ML-DFT (r2SCAN) gives the (10-13) Al2Os3Mn surface [P-3m1] a surface formation energy of 2.89 J m⁻².